Estimated by a model fitted to DFT

{"formula": "P6/mmm SrAg5(10-10) on Fm-3m KH(100)", "xc": "surrogate r2SCAN+rVV10", "remark": "this method failed a lab check: work of separation", "separation work [J m⁻²]": 0.6}
{"formula": "cubic ZrB12(100) covered by monoclinic NbTe2(10-1)", "xc": "surrogate r2SCAN+rVV10", "separation work [J m⁻²]": 1}
{"formula": "orthorhombic FeP2(001) covered by orthorhombic IrSi(011)", "xc": "surrogate r2SCAN+rVV10", "remark": "this method failed a lab check: work of separation", "separation work [J m⁻²]": 2.9}
{"formula": "tetragonal Zr5Te4(110) covered by hexagonal FeSn(20-21)", "xc": "surrogate r2SCAN+rVV10", "separation work [J m⁻²]": 1.1}